# A fitted model's guesses for real and hypothetical materials (not first-principles results)

When ZrFe4Sn6 in I-42m is calculated with ML-r²SCAN, the bulk modulus K is 83 GPa.